# Learned estimates of DFT results for possibly hypothetical materials

2L-La2GeBr2 / ML-r2SCAN+rVV10 (remark: this method failed a lab check) / work of separation: 0.204 J/m²
orthorhombic TlHCO2 in Pnna, sulfur dopant on an oxygen site / ML-DD-RSH-CAM (remark: further charges may be stable) / transition level above valence band (+1/0): 1.49 eV
non-crystalline AlHfKON (29.3 at.% Al, 7.7 at.% Hf, 3.7 at.% K, 55.1 at.% O and 4.1 at.% N) / ML-r2SCAN+rVV10 (remark: a learned potential made the glass) / density: 4.56 g/cm³
GaAl3Sb4 in P-43m, Si on Al's site, in the growth that favours it most / ML-r2SCAN+rVV10 with HSE06 band edges (remark: further charges may be stable) / formation energy with Fermi level in mid gap: 0.64 eV
Mg7Ir2Au2 in P-1 / ML-DFT-r2SCAN / estimated band gap: 0.00 eV
Zr6CoPd2 in P-62m / ML-DFT-r2SCAN / plasma frequency: 2.97 eV
Al(S) alloy at 550 K / ML-DFT-r2SCAN / free energy of segregation to grain boundaries: -1.06 eV
orthorhombic Ge5Se4S in Pmm2, (001) face, from the bulk band edges / ML-DFT-r2SCAN / ionization potential: 4.52 eV
orthorhombic Sc2SbSe in Pnma, neutral selenium-site vacancy, Se-rich / ML-DFT-r2SCAN / defect formation energy: 4.60 eV
MgAl2Ti3O10 in Amm2, (010) surface / ML-DFT-r2SCAN / ionization potential: 7.03 eV
bilayer CdI2O6 / ML-r2SCAN+rVV10 (remark: this method failed a lab check) / work of separation: 0.789 J/m²
rhombohedral KPb6BiNiSi6O21 in R-3 / ML-DFT-r2SCAN / energy of formation: -2.20 eV per atom